Machine-learning estimates, not calculations

| compound | symmetry | case | functional | binding energy when E_F lies at mid-gap [eV] |
|---|---|---|---|---|
| monoclinic HfO2 | P21/c | F_O-Li_i complex | ML-HSE06 | -0.19 |